Compound, Space group, Method, ρλ along the most favorable axis [×10⁻¹⁶ Ω m²]
Pt4IrSr2Ge3, P-4m2, ML-r2SCAN, 12.0
Rh5Sc4Zr, P4/mmm, ML-r2SCAN, 12.3
MgZnSc, P6_3mc, ML-r2SCAN, 13.4
Si9Ge3Ir6PtRh2O3, P-3m1, ML-r2SCAN, 14.3
Y2PdZn3Al4, P-4m2, ML-r2SCAN, 13.6
Rh5V2Ta3C5, Pm, ML-r2SCAN, 11.4
Al3Ca, Cmcm, ML-r2SCAN, 13.9
In2Sc3, P4/mbm, ML-r2SCAN, 13.2
Ta2RhCu, I4/mmm, ML-r2SCAN, 7.5
Ti6MoAl5, Cmmm, ML-r2SCAN, 19.8
Pt3Se2, C2/m, ML-r2SCAN, 15.0
RhVCu2, P4/mmm, ML-r2SCAN, 10.4
Bi4Rh2La3, C2/m, ML-r2SCAN, 27.6
Fe2VLa3Te10, P-31m, ML-r2SCAN, 48.1
AlCuLaSi2, I-4m2, ML-r2SCAN, 11.5
Ag3YSi2, C2/m, ML-r2SCAN, 16.5
AgNiCuV, I-4m2, ML-r2SCAN, 12.8
CuAg2MgY4, R-3m, ML-r2SCAN, 15.5
LaY7Sb12Ru4Rh16, R-3m, ML-r2SCAN, 23.5
PtFe4Sn, P4/mmm, ML-r2SCAN, 9.3
Al2GaIrBa2, P4mm, ML-r2SCAN, 20.8
MgHfRu2, P4/mmm, ML-r2SCAN, 7.5
In3Sn2Sr, P3m1, ML-r2SCAN, 22.4
Cr3O13Sb3, R-3, ML-r2SCAN+U, 88
Al7Cu2Mg3, R-3m, ML-r2SCAN, 10.6
AlCu8Ge2, C2/m, ML-r2SCAN, 9.8
InZn2Sc, Cmcm, ML-r2SCAN, 12.9
PtW, Pmma, ML-r2SCAN, 7.3
Hf2TaBi, P4/nmm, ML-r2SCAN, 11.1
ZnAu6Sc2, P-3m1, ML-r2SCAN, 12.6
Sn3IrRh2Hf3, P-62m, ML-r2SCAN, 13.7
Al5TaN6, C2/m, ML-r2SCAN, 13.2